Estimated by a model fitted to DFT

Calculations on P6422 TaSi2(10-11) on P63/mmc InSe(0001) with ML-estimated r2SCAN+rVV10 (remark: this method failed a lab check: work of separation) yield a work of separation of 0.5 J/m². Calculations on Pm-3m TbZn(110) on P42/mnm MoO2(001) with ML-estimated r2SCAN+rVV10 yield a work of separation of 2.9 J/m².